TlSiAsS (R3m)
functional: ML-r²SCAN
distance to the next conduction band: 1.3 eV

BeBa₃Si₆I₁₈ (R3̄c)
functional: ML-r²SCAN+rVV10
distance to the next conduction band: 0.0 eV

C₈H₅BrN₄ (P2₁/c)
functional: ML-r²SCAN+rVV10
distance to the next conduction band: 0.0 eV

fluorosilane (Cmc2₁)
functional: ML-r²SCAN+rVV10
distance to the next conduction band: 0.6 eV